Estimates, from a fitted model

For each compound: ML-estimated Debye temperature [kelvins]; ML-estimated room-temperature thermal conductivity [W/m·K]
Ca3Al0.0378Ni1.8522Sn7 intermetallic, 250 17
Ca2Te3Se9, 170 0.8
cubic lithium platinum silicide (Li2Pt3Si) (space group P4332), 260 27
In5GeAs3S, 230 3.3
DyCdPO, 320 3.1
tetragonal strontium calcium chromium arsenide (Sr0.5Ca0.5Cr2As2) (space group I4/mmm), 270 13
La2.7Y0.3Ni2B2N2.9, 340 14
Fe0.7Ni0.3Zr2 intermetallic, 250 8
strontium arsenide (SrAs2), 240 1.2
RuSi2, 600 17
iron chromium sulfide (Fe0.8Cr0.2S0.963), 320 3.1
GeB3, 800 35
Be3In2Si6O18, 660 6.5
W0.5Re0.5 intermetallic, 380 48
BaHg0.95Zn0.05S2, 190 0.52
Lu0.9Sc0.1MnSi (space group Pnma), 350 3.3
La2Br7, 170 0.9
lanthanum cobalt boride (La2Co5B4), 470 10
Mn2IrPt intermetallic, 340 38
rubidium lead iodide (Rb2PbI4), 110 0.37
Mo0.95W0.05Te2, 200 15
sodium zinc hydride (NaZnH3), 360 2.2
HfWCa, 210 18
Mo5Sn2Al, 410 14